Machine-learning estimates, not calculations

| Crystal | Method | Remark | Result |
|---|---|---|---|
| CuAl(10$\bar{1}$) [C2/m] on a TaNi$_{3}$(001) [Pmmn] substrate | estimated r²SCAN+rVV10 | - | work of separation per unit area 4.07 J/m2 |
| Pd$_{3}$Sn(110) [Pm$\bar{3}$m] on a Rh(110) [Fm$\bar{3}$m] substrate | estimated r²SCAN+rVV10 | - | work of separation per unit area 3.45 J/m2 |
| HfMo$_{2}$(111) [Fd$\bar{3}$m] on a NiCl$_{2}$(0001) [R$\bar{3}$m] substrate | estimated r²SCAN+rVV10 | this method failed a lab check: work of separation | work of separation per unit area 0.61 J/m2 |
| Fm-3m AgCl(100) on P4mm BaTiO3(100) | estimated r²SCAN+rVV10 | - | work of separation per unit area 1.16 J/m2 |
| Sn(110) [I4$_{1}$/amd] on a Li$_{3}$Sb(100) [Fm$\bar{3}$m] substrate | estimated r²SCAN+rVV10 | this method failed a lab check: work of separation | work of separation per unit area 1 J/m2 |
| MgI$_{2}$(01$\bar{1}$1) [P$\bar{3}$m1] on a SrAl$_{4}$O$_{7}$(110) [C2/c] substrate | estimated r²SCAN+rVV10 | - | work of separation per unit area 0.92 J/m2 |
| Re(0001)/V-terminated VB$_{2}$(0001) (aluminium diboride structure) interface | estimated r²SCAN+rVV10 | this method has passed no lab check, and failed one on pairs that react | interface separation energy 5.79 J/m2 |
| Tb(10$\bar{1}$0) [P6$_{3}$/mmc] on a HfMo$_{2}$(100) [Fd$\bar{3}$m] substrate | estimated r²SCAN+rVV10 | - | work of separation per unit area 3.78 J/m2 |